Estimates from a network trained on simulations for real and hypothetical materials (not calculations)

ML-r2SCAN+rVV10 predicts that monolayer WSSe (S side down) on Ni(111) has a unrelaxed work of separation of 1.26 J/m².